Estimates for ideal, clean interfaces

1. hexagonal MoP(10-11) deposited on rhombohedral PdCoO2(01-12): ML-r2SCAN+rVV10 interface separation energy 2.53 J m⁻²
2. hexagonal Lu(10-10) deposited on tetragonal Ta5Ge3(110): ML-r2SCAN+rVV10 interface separation energy 3.5 J m⁻²
3. cubic TiRe(100) deposited on rhombohedral MoS2(0001): ML-r2SCAN+rVV10 (remark: this method failed a lab check: work of separation) interface separation energy 2 J m⁻²
4. Pca21 ZrO2(100) on Fm-3m LaN(100): ML-r2SCAN+rVV10 interface separation energy 1.94 J m⁻²